Values estimated by a neural network for possibly hypothetical materials (not calculations):

amorphous Sc47Ta29Te24 oxide
functional: ML-r²SCAN+rVV10
remark: a learned potential made the glass
E-modulus: 91 GPa

a-Ag9Ge6Te85 (at.%)
functional: ML-r²SCAN+rVV10
remark: a learned potential made the glass
E-modulus: 23.8 GPa

a-Si0.8P0.2O1.4N0.47
functional: ML-r²SCAN+rVV10
remark: a learned potential made the glass
E-modulus: 98 GPa

amorphous Zn62Sn20Ga11In7 oxide
functional: ML-r²SCAN+rVV10
remark: a learned potential made the glass
E-modulus: 106 GPa

amorphous La62Al21Ti9Nb8 oxide
functional: ML-r²SCAN+rVV10
remark: a learned potential made the glass
E-modulus: 88 GPa

a-Ge22Te36Se42 (at.%)
functional: ML-r²SCAN+rVV10
remark: a learned potential made the glass
E-modulus: 16.4 GPa

a-Fe42Si58 (at.%, 3.070 g/cm3)
functional: ML-r²SCAN+rVV10
remark: a learned potential made the glass
E-modulus: 255 GPa

amorphous Sb22S68Te10
functional: ML-r²SCAN+rVV10
remark: a learned potential made the glass
E-modulus: 17.4 GPa

amorphous In72Ga23Sn5 oxide
functional: ML-r²SCAN+rVV10
remark: a learned potential made the glass
E-modulus: 111 GPa

amorphous Te49Y26La25 oxynitride with 30% N
functional: ML-r²SCAN+rVV10
remark: a learned potential made the glass
E-modulus: 62 GPa

amorphous Sb47As26Te27
functional: ML-r²SCAN+rVV10
remark: a learned potential made the glass
E-modulus: 27.5 GPa

a-Ta2O5–Al2O3–GeO2 (39.5 mol% Ta2O5, 36 mol% Al2O3, 24.6 mol% GeO2)
functional: ML-r²SCAN+rVV10
remark: a learned potential made the glass
E-modulus: 101 GPa

a-HfO2–CaO (95 mol% HfO2, 5 mol% CaO)
functional: ML-r²SCAN+rVV10
remark: a learned potential made the glass
E-modulus: 147 GPa

amorphous Al63Ta37 oxynitride with 20% N
functional: ML-r²SCAN+rVV10
remark: a learned potential made the glass
E-modulus: 146 GPa

Fe72Zr13B15 metallic glass (at.%)
functional: ML-r²SCAN
remark: a learned potential made the glass; the modulus is about 15% above a fully relaxed glass's
E-modulus: 141 GPa

a-Al2O3–In2O3–ZnO–Ta2O5 (33.9 mol% Al2O3, 23.1 mol% In2O3, 34.7 mol% ZnO, 8.3 mol% Ta2O5)
functional: ML-r²SCAN+rVV10
remark: a learned potential made the glass
E-modulus: 116 GPa

a-Ge19P8Te73 (at.%)
functional: ML-r²SCAN+rVV10
remark: a learned potential made the glass
E-modulus: 20.3 GPa

a-HfO2-SiO2-TiO2 (molar ratio 71:17:12)
functional: ML-r²SCAN+rVV10
remark: a learned potential made the glass
E-modulus: 128 GPa

Fe53Nb7B40 metallic glass (at.%)
functional: ML-r²SCAN
remark: a learned potential made the glass; the modulus is about 15% above a fully relaxed glass's
E-modulus: 224 GPa

a-N73Si27 (2.686 g/cm3)
functional: ML-r²SCAN+rVV10
remark: a learned potential made the glass
E-modulus: 223 GPa

Y79Si21 metallic glass (at.%)
functional: ML-r²SCAN
remark: a learned potential made the glass; the modulus is about 15% above a fully relaxed glass's
E-modulus: 52.7 GPa

a-TiO2–Nb2O5 (91.3 mol% TiO2, 8.7 mol% Nb2O5)
functional: ML-r²SCAN+rVV10
remark: a learned potential made the glass
E-modulus: 115 GPa

Co75Ge6B19 metallic glass (at.%)
functional: ML-r²SCAN
remark: a learned potential made the glass; the modulus is about 15% above a fully relaxed glass's
E-modulus: 168 GPa

a-ZnO–WO3–Ta2O5 (57.6 mol% ZnO, 29.4 mol% WO3, 13 mol% Ta2O5)
functional: ML-r²SCAN+rVV10
remark: a learned potential made the glass
E-modulus: 65 GPa

a-In2O3-WO3 (molar ratio 38.9:61.1)
functional: ML-r²SCAN+rVV10
remark: a learned potential made the glass
E-modulus: 66 GPa

a-Ca0.8Mg0.14Ge0.06O0.87N0.13
functional: ML-r²SCAN+rVV10
remark: a learned potential made the glass
E-modulus: 76 GPa

a-TiO2–GeO2–La2O3 (61.1 mol% TiO2, 27.8 mol% GeO2, 11.1 mol% La2O3)
functional: ML-r²SCAN+rVV10
remark: a learned potential made the glass
E-modulus: 96 GPa

a-Ge40Te40Sb10Sn10
functional: ML-r²SCAN+rVV10
remark: a learned potential made the glass
E-modulus: 33.4 GPa

a-Al11Ge33Se56 (at.%)
functional: ML-r²SCAN+rVV10
remark: a learned potential made the glass
E-modulus: 28.5 GPa

Fe64Zr23La13 metallic glass (at.%)
functional: ML-r²SCAN
remark: a learned potential made the glass; the modulus is about 15% above a fully relaxed glass's
E-modulus: 74 GPa

a-C59H35Si6 (1.977 g/cm3)
functional: ML-r²SCAN+rVV10
remark: a learned potential made the glass
E-modulus: 133 GPa

Co78Ni22 metallic glass (at.%)
functional: ML-r²SCAN
remark: a learned potential made the glass; the modulus is about 15% above a fully relaxed glass's
E-modulus: 152 GPa